These calculated values have been blurred a little, so none is exact

1. 4H-silicon carbide, pair made of a H interstitial and a Ga-on-Si substitution (H_{i}–Ga_{Si}): approximate DFT-HSE06 (0/-2) CTL above the VBM 2.61 eV
2. silicon-I, pair made of substitutional P and substitutional P (P_{Si}–P_{Si}): approximate DFT-HSE06 (+1/0) CTL above the VBM 1.13 eV
3. rock-salt magnesium oxide, pair made of a Na-on-Mg substitution and a B-on-Mg substitution (Na_{Mg}–B_{Mg}): approximate DFT-HSE06 (-1/-2) CTL above the VBM 6.48 eV
4. monoclinic ZrO2 in P21/c, C on O's site next to C on O's site: approximate DFT-HSE06 (remark: C_O–C_O(+8) has rearranged away from the named sites; C_O–C_O(+8) may not be converged; C_O–C_O(+6) may not be converged; a level of C_O–C_O may be missing) (+8/+6) CTL above the VBM 0.68 eV
5. theta-alumina, pair made of a vacant O site and a Si-on-Al substitution (Va_{O}–Si_{Al}): approximate DFT-HSE06 (0/-1) CTL above the VBM 6.05 eV
6. α-quartz silica in P3_221, pair made of a C-on-O substitution and a B-on-Si substitution (C_{O}–B_{Si}): approximate DFT-HSE06 (remark: B_Si–C_O(+3) may not be converged; the host may rearrange around B_Si–C_O(+3)) (+3/+1) CTL above the VBM 1.54 eV
7. 2H-tungsten diselenide, pair made of a vacant Se site and a Re-on-W substitution (Va_{Se}–Re_{W}): approximate DFT-HSE06 (0/-1) CTL above the VBM 0.88 eV
8. carbon (C) in Fd-3m, pair made of substitutional N and substitutional Be (N_{C}–Be_{C}): approximate DFT-HSE06 (+1/0) CTL above the VBM 0.03 eV
9. HZO (HfZrO4) in Pc, pair made of a vacant O site and a N-on-O substitution (Va_{O}–N_{O}), ordered arrangement of the alloy atoms: approximate DFT-HSE06 (remark: a level of N_O–v_O may be missing) (0/-1) CTL above the VBM 3.69 eV
10. HfO2 in Pca21, Ta on Hf's site: approximate DFT-HSE06 (0/-1) CTL above the VBM 5.35 eV
11. beta-gallium oxide in C2/m, pair made of a Zn-on-Ga substitution and a N-on-O substitution (Zn_{Ga}–N_{O}): approximate DFT-HSE06 (-1/-2) CTL above the VBM 3.08 eV
12. cubic yttrium oxide, vacant O site (Va_{O}): approximate DFT-HSE06 (+1/0) CTL above the VBM 3.9 eV
13. h-boron nitride in P6_3/mmc, pair made of a Be-on-B substitution and B on the N site (Be_{B}–B_{N}): approximate DFT-HSE06 (remark: B_N–Be_B(+3) may not be converged; B_N–Be_B(+1) may not be converged) (+3/+1) CTL above the VBM 1.4 eV
14. sphalerite (zinc sulfide), Ag-on-Zn substitution (Ag_{Zn}): approximate DFT-HSE06 (+1/0) CTL above the VBM 0.16 eV